Crystal  Functional  Remark  Schottky barrier to the conduction band [eV]
TiZn3 on SiGe(001)  ML-r2SCAN with HSE06 band edges  this method failed a lab check  0.50